| compound | symmetry | method | E_f [eV per atom] |
|---|---|---|---|
| Ac1 Ba2 N1 O8 Zr3 | P4/nmm | ML-r2SCAN | -3.4 |